Estimated by a model fitted to DFT

ML-r2SCAN+rVV10 predicts that cubic BaMoO₃ (100)/rhombohedral KErS₂ (0001) (remark: this method failed a lab check: work of separation) has a work of separation of 0.53 J/m².
ML-r2SCAN+rVV10 predicts that monoclinic TiO (201)/cubic GeTe (110) (remark: this method failed a lab check: work of separation) has a work of separation of 1.7 J/m².
ML-r2SCAN+rVV10 predicts that hexagonal CuS (0001)/hexagonal Sr₃GaN₃ (0001) (remark: this method failed a lab check: work of separation) has a work of separation of 1.41 J/m².
ML-r2SCAN+rVV10 predicts that cubic PtSn₂ (110)/cubic KBr (100) (remark: this method failed a lab check: work of separation) has a work of separation of 0.29 J/m².
ML-r2SCAN+rVV10 gives delafossite PtCoO₂ (11-20)/orthorhombic CuSe₂ (001) a work of separation of 1.36 J/m².
ML-r2SCAN+rVV10 predicts that Pm-3m Pd3Sn(100) on P63/mmc Be(0001) has a work of separation of 4.12 J/m².
ML-r2SCAN+rVV10 gives Pna21 CdP2(100) on Cmce Ta3I7(001) a work of separation of 0.29 J/m².
ML-r2SCAN+rVV10 predicts that Pt (001) on top of Ta-terminated tungsten carbide-structured TaN (0001) (remark: this method has passed no lab check, and failed one on pairs that react) has a work of separation of 6.88 J/m².